Output of a DFT surrogate for known or invented materials (not simulated directly):

Calculations on glassy Ta0.4Nb0.39Ti0.17Zr0.04Ox with ML-r2SCAN+rVV10 (remark: a learned potential made the glass) yield a formation energy relative to the pure elements of -3.0 eV per atom.

With ML-r2SCAN+rVV10, we obtain for glassy NbGeOx (Nb:Ge = 79:21) (remark: a learned potential made the glass) a formation energy relative to the pure elements of -2.6 eV per atom.

With ML-r2SCAN+rVV10, we obtain for glassy Hf0.55Sc0.32Ga0.09Zn0.04Ox (remark: a learned potential made the glass) a formation energy relative to the pure elements of -3.6 eV per atom.

Calculations on glassy Ni–Cu–Si–P (48 at.% Ni, 11 at.% Cu, 26 at.% Si and 15 at.% P) with ML-r²SCAN (remark: a learned potential made the glass) yield a formation energy relative to the pure elements of -0.3 eV per atom.

Calculations on amorphous Si89Zr11 oxynitride with 55% N with ML-r2SCAN+rVV10 (remark: a learned potential made the glass) yield a formation energy relative to the pure elements of -1.9 eV per atom.

Calculations on amorphous Zr18Te58Se24 with ML-r2SCAN+rVV10 (remark: a learned potential made the glass) yield a formation energy relative to the pure elements of -0.4 eV per atom.

With ML-r2SCAN+rVV10, we obtain for glassy Ge–Sb–S (11 at.% Ge, 31 at.% Sb and 58 at.% S) (remark: a learned potential made the glass) a formation energy relative to the pure elements of -0.2 eV per atom.

With ML-r2SCAN+rVV10, we obtain for glassy As–Se (68 at.% As and 32 at.% Se) (remark: a learned potential made the glass) a formation energy relative to the pure elements of 0.0 eV per atom.

With ML-r²SCAN, we obtain for amorphous Co38B30Ni22Fe10 (remark: a learned potential made the glass) a formation energy relative to the pure elements of 0.0 eV per atom.

With ML-r2SCAN+rVV10, we obtain for glassy Hf0.51La0.49Ox (remark: a learned potential made the glass) a formation energy relative to the pure elements of -3.8 eV per atom.

Calculations on glassy Ti–Ge–Si (40 at.% Ti, 21 at.% Ge and 39 at.% Si) with ML-r2SCAN+rVV10 (remark: a learned potential made the glass) yield a formation energy relative to the pure elements of -0.3 eV per atom.

With ML-r2SCAN+rVV10, we obtain for glassy Ge-O-N (N/(N+O) = 0.22) (remark: a learned potential made the glass) a formation energy relative to the pure elements of -1.4 eV per atom.